ML-r2SCAN predicts that HfTa$_{6}$Sb$_{7}$ (41$\bar{5}$0) (#174) has a γ$_{surf}$ of 1.17 J/m^2.
ML-r2SCAN predicts that a dilute V impurity in Zr (#194) has a heat of solution ΔH$_{sol}$ from the pure element of 0.63 eV.
ML-r2SCAN gives In$_{2}$FeSe$_{4}$ (#82) an electronic contribution to the dielectric constant from r2SCAN of 7.12.
ML-r²SCAN with HSE06's shift predicts that amorphous Y$_{0.48}$Si$_{0.26}$Ta$_{0.26}$O$_{1.89}$ (remark: a learned potential made the glass; this method failed a lab check) has an estimated Tauc band gap of 5.23 eV.
ML-r²SCAN+U predicts that K2Li2SeS (P4mm) (remark: without LO-TO splitting) has a highest optical phonon frequency at Γ of 375 1/cm.
ML-r²SCAN with HSE06 band edges predicts that a Cl$_{\mathrm{O}}$ center in NbGaO$_{4}$ (#12) (remark: further charges may be stable) has a (+/0) thermodynamic transition level above the valence band edge of 4.05 eV.
ML-HSE06 + SOC gives the junction between ZnO and In$_{x}$Ga$_{1-x}$N (x = 0.1875) (substrate: GaN(0001)) (remark: this method failed a lab check) a conduction band discontinuity ΔE$_{c}$ (positive if higher in In$_{0.1875}$Ga$_{0.8125}$N) of -0.18 eV.
ML-r²SCAN+U gives Mn$_{2}$NbV$_{3}$As$_{6}$O$_{24}$ (#1) an effective mass of holes of 25.9 m0.